Surrogate-model predictions

crystal; space group; system; theory; remark; result
GaAs; -; As_Ga-Coᵢ associate; ML-predicted HSE06; shallow levels aren't counted; double donor level (+2/+1) above E_v 0.16 eV
Si; -; Sc_Si-Nᵢ associate; ML-estimated HSE06; -; binding energy E_b for neutral pair from neutral constituents (energy cost of separating the pair) 1.68 eV
rutile GeO2; P42/mnm; C on O's site next to interstitial Co; ML-predicted HSE06; -; binding energy E_b for (C_O-Coᵢ)⁺⁶ formed from C_O⁺⁴ + Coᵢ⁺² (energy cost of separating the pair) -1.74 eV
AlN; -; V_Al-Coᵢ associate; ML-estimated HSE06; shallow levels aren't counted; acceptor level (0/−1) below E_c 2.81 eV
cubic Y2O3; Ia-3; As on Y's site next to a vacancy of O; ML-HSE06; -; binding energy E_b for Fermi energy at the conduction band edge (energy cost of separating the pair) 1.82 eV
monoclinic HfO2; P21/c; Ca on Hf's site next to Na on Hf's site; ML-HSE06; -; binding energy E_b for (Ca_Hf-Na_Hf)⁻⁵ formed from Ca_Hf⁻² + Na_Hf⁻³ (energy cost of separating the pair) -1.16 eV
monoclinic ZrO₂; -; Sr_Zr-Oᵢ associate; estimated HSE06; -; binding energy E_b for neutral pair from neutral constituents (energy cost of separating the pair) 1.5 eV
4H-SiC; -; Be_Si-Re_Si associate; ML-estimated HSE06; shallow levels aren't counted; donor level (+1/0) above E_v 1.17 eV
C; Fd-3m; Pt migration by the vacancy mechanism, diamond-cubic, on C's site, paired with a vacancy of C, charge 0; ML-estimated r2SCAN; -; migration barrier 8.32 eV
ZrHfO₄; Pc; Be_Zr-Si_Zr associate, alloy in an ordered configuration; ML-estimated HSE06; shallow levels aren't counted; transition level (−2/−4) above E_v 5.33 eV
monoclinic Ga₂O₃; -; F_O-Crᵢ associate; ML-estimated HSE06; shallow levels aren't counted; transition level (+4/+3) above E_v 1.06 eV
wurtzite ZnO; P63mc; N on O's site next to interstitial F; estimated HSE06; -; binding energy E_b for (N_O-Fᵢ)⁰ formed from N_O⁰ + Fᵢ⁰ (energy cost of separating the pair) 1.1 eV
α-quartz SiO2; P3221; Sb on Si's site next to Y on Si's site; ML-estimated HSE06; -; binding energy E_b for neutral pair from neutral constituents (energy cost of separating the pair) 4.08 eV
GaN; -; S_N-Cuᵢ associate; ML-estimated HSE06; shallow levels aren't counted; transition level (+2/0) below E_c 0.63 eV